A fitted model's guesses for materials that may not exist:

At the ML-r²SCAN level, BiLu$_7$YO$_{14}$ (I2$_1$2$_1$2$_1$) shows a shear modulus of 64 GPa.
According to ML-r2SCAN with HSE06 band edges, Sc on Al's site in Lu2ScAl5O12 (I41/acd) (in the growth that favours it most) (remark: further charges may be stable) has a formation energy with Fermi level in mid gap of 0.70 eV.
According to ML-r2SCAN and r2SCAN+rVV10, Ga$_3$AsSe$_3$ (Cm) has an electronic permittivity of 8.0.
According to ML-r2SCAN+U, La3Bi5O12 (I-43m) has a bulk modulus of 60 GPa.
According to ML-r2SCAN, quasi-harmonic to first order, Pd$_5$Mg$_2$P$_2$ (P4/mmm) has a mean linear thermal expansion at 300 K by r2SCAN of 14.2 10⁻⁶/K.
According to ML-HSE06, TcNiAsO$_7$ (P$\bar{3}$) has an estimated band gap of 3.83 eV.
At the ML-r2SCAN+rVV10 level, melt-quenched amorphous silicon-carbon-hydrogen (11 at.% Si, 68 at.% C and 21 at.% H, 2.943 g/cc) (remark: a learned potential made the glass) shows a Young's modulus of 421 GPa.
According to ML-r²SCAN, Ga$_4$Al$_6$SrBa$_3$ (C2/m) has a plasma frequency of 2.83 eV.